Surrogate-model predictions

Task: estimate the estimated HSE06 hybrid DFT result for a germanium vacancy adjacent to cobalt at an interstitial site in α-quartz GeO2 (P3_121) (remark: shallow levels aren't counted).
Answer: (0/−) defect level above the top of the valence band 3.56 eV

Task: estimate the ML-predicted HSE06 hybrid DFT result for an arsenic substitutional adjacent to an antimony substitutional in diamond (C) (remark: shallow levels aren't counted).
Answer: (2+/+) defect level above the top of the valence band 3.24 eV

Task: estimate the ML-estimated HSE06 hybrid DFT result for lithium at an interstitial site adjacent to sodium at an interstitial site in alpha-quartz SiO2 (remark: shallow levels aren't counted).
Answer: (2+/0) defect level above the top of the valence band 5.12 eV

Q: What does ML-predicted HSE06 hybrid DFT give for F on O's site next to Sn on Si's site in Si2N2O (Cmc21) (remark: shallow levels aren't counted)?
A: The (+/−) defect level above the top of the valence band is 3.08 eV.

Task: estimate the ML-predicted HSE06 hybrid DFT result for manganese incorporated on the hafnium sublattice adjacent to nitrogen incorporated on the oxygen sublattice in ferroelectric orthorhombic HfO2 (remark: shallow levels aren't counted).
Answer: (2−/3−) defect level above the top of the valence band 3.57 eV

Task: estimate the ML-estimated HSE06 hybrid DFT result for indium incorporated on the aluminum sublattice adjacent to fluorine at an interstitial site in theta-Al2O3 (C2/m) (remark: shallow levels aren't counted).
Answer: (+/0) defect level above the top of the valence band 0.54 eV

Task: estimate the estimated HSE06 hybrid DFT result for carbon incorporated on the oxygen sublattice adjacent to germanium incorporated on the copper sublattice in cubic Cu2O (Pn-3m) (remark: shallow levels aren't counted).
Answer: (0/−) defect level above the top of the valence band 1.4 eV

Task: estimate the surrogate HSE06 hybrid DFT result for Ba on Ga's site next to Cd on Ga's site in zinc-blende GaAs (F-43m) (remark: shallow levels aren't counted).
Answer: (0/−) defect level above the top of the valence band 0.47 eV

Q: What does surrogate HSE06 hybrid DFT give for nitrogen incorporated on the sulfur sublattice adjacent to a sulfur vacancy in 2H-MoS2 (remark: shallow levels aren't counted)?
A: The (+/0) defect level above the top of the valence band is 0.25 eV.

Task: estimate the estimated HSE06 hybrid DFT result for chlorine incorporated on the carbon sublattice adjacent to fluorine incorporated on the carbon sublattice in 4H-SiC (P6_3mc) (remark: shallow levels aren't counted).
Answer: (3+/2+) defect level above the top of the valence band 1.5 eV

Q: What does estimated HSE06 hybrid DFT give for cadmium incorporated on the silicon sublattice adjacent to cadmium incorporated on the silicon sublattice in β-Si3N4 (remark: shallow levels aren't counted)?
A: The (−/2−) defect level above the top of the valence band is 1.43 eV.

Q: What does estimated HSE06 hybrid DFT give for calcium incorporated on the tungsten sublattice adjacent to oxygen at an interstitial site in 2H-WSe2 (P6_3/mmc) (remark: shallow levels aren't counted)?
A: The (+/0) defect level above the top of the valence band is 0.03 eV.

Task: estimate the ML-HSE06 hybrid DFT result for Mn on Al's site next to S on N's site in wurtzite AlN (P63mc) (remark: shallow levels aren't counted).
Answer: (2+/+) defect level above the top of the valence band 0.62 eV

Q: What does surrogate HSE06 hybrid DFT give for strontium incorporated on the aluminum sublattice adjacent to zinc incorporated on the lanthanum sublattice in rhombohedral perovskite LaAlO3 (remark: shallow levels aren't counted)?
A: The (0/−) defect level above the top of the valence band is 1.06 eV.

Q: What does surrogate HSE06 hybrid DFT give for sulfur incorporated on the oxygen sublattice adjacent to cobalt at an interstitial site in hexagonal La2O3 (remark: shallow levels aren't counted)?
A: The (2+/+) defect level above the top of the valence band is 2.47 eV.

Task: estimate the ML-predicted HSE06 hybrid DFT result for a hafnium-on-zirconium antisite defect adjacent to magnesium incorporated on the zirconium sublattice in monoclinic ordered Hf0.5Zr0.5O2 (Pc) (ordered alloy) (remark: shallow levels aren't counted).
Answer: (+/0) defect level above the top of the valence band 0.76 eV